* monoclinic KNdO12P4 (P21): ML-HSE06 hybrid DFT (remark: 4f levels left out) estimated band gap 7.50 eV
* orthorhombic F2Ra (Pnma), at 300 kelvin: ML-r2SCAN meta-GGA isotopically pure lattice thermal conductivity 1.63 W/(m K)
* Er3Si5 on Ga2AsSb(001): ML-r2SCAN meta-GGA interface energy 0.17 J/m²
* rhombohedral Al2S3 (R-3m), (0001) facet, from the bulk band edges: ML-r2SCAN meta-GGA ionization energy 7.04 eV